Estimates for ideal, clean interfaces

compound  functional  remark  ideal work of separation [J/m2]
Fm-3m YSe(100) on P42/mnm RuO2(100)  ML-predicted r²SCAN+rVV10  -  3.2
P63/mmc PtSn(10-10) on I-42d ZnGeP2(100)  ML-predicted r²SCAN+rVV10  this method failed a lab check: work of separation  1.5
trigonal Ta₂C(011̄1) on a cubic TiN(100) substrate  ML-predicted r²SCAN+rVV10  -  2.7
Pnma PtSi(100) on P63/m Ti3Se4(11-20)  ML-predicted r²SCAN+rVV10  -  1.2
cubic NiMnSb(110) on a cubic YB₆(110) substrate  ML-predicted r²SCAN+rVV10  -  2.7
hexagonal InN(101̄0) on a tetragonal RbAgO(110) substrate  ML-predicted r²SCAN+rVV10  -  0.9
Fm-3m AgBr(110) on Pm-3m SrTiO3(100)  ML-predicted r²SCAN+rVV10  -  0.7
orthorhombic PtSi(100) on a tetragonal CoSn₂(110) substrate  ML-predicted r²SCAN+rVV10  -  2.5
tetragonal AlGaAs₂(100) [zincblende (110)] on a hexagonal ZnO(112̄0) substrate  ML-predicted r²SCAN+rVV10  -  1.3
hexagonal Sc₅Ge₃(101̄0) on a cubic AlAs(110) substrate  ML-predicted r²SCAN+rVV10  this method failed a lab check: work of separation  2.1
interface between Rh(001) and Sr-terminated SrHfO₃(101)  ML-predicted r²SCAN+rVV10  this method failed a lab check: a work of adhesion's change between two substrates  1.3
hexagonal NbN(101̄0) on a rhombohedral Bi₂Te₃(0001) substrate  ML-predicted r²SCAN+rVV10  this method failed a lab check: work of separation  0.3
cubic Ta(100) on a monoclinic In₂Ge₂O₇(010) substrate  ML-predicted r²SCAN+rVV10  this method failed a lab check: work of separation  3.1
SiO₂(101) [P4₁2₁2] on a trigonal SrMg₂Sb₂(0001) substrate  ML-predicted r²SCAN+rVV10  -  2
Fm-3m Ir2P(100) on Pnma Sr2Sn(001)  ML-predicted r²SCAN+rVV10  this method failed a lab check: work of separation  2.6
tetragonal CuAu(001) on a hexagonal Ru(101̄1) substrate  ML-predicted r²SCAN+rVV10  -  4.2
interface between Pt₃Sn(111) and TiSi(001)  ML-predicted r²SCAN+rVV10  this method has passed no lab check, and failed one on pairs that react  3.5
cubic KNiF₃(100) on a tetragonal BaTiO₃(100) substrate  ML-predicted r²SCAN+rVV10  -  2
C2 Ni5Ge3(110) on Pnma NiSi(001)  ML-predicted r²SCAN+rVV10  -  3.4
monoclinic TiO(001) on a hexagonal Os(0001) substrate  ML-predicted r²SCAN+rVV10  -  3.5
R-3 CaSnO3(0001) on P-4m2 Ga2AsP(100) [zincblende (110)]  ML-predicted r²SCAN+rVV10  -  0.4
cubic CuI(110) on a cubic Cs₂GeF₆(110) substrate  ML-predicted r²SCAN+rVV10  -  0.2
cubic ErMg(100) on a hexagonal YB₂(112̄0) substrate  ML-predicted r²SCAN+rVV10  -  2.7
hexagonal AgAlO₂(101̄0) on a trigonal Ba₃MgNb₂O₉(101̄2) substrate  ML-predicted r²SCAN+rVV10  -  1.2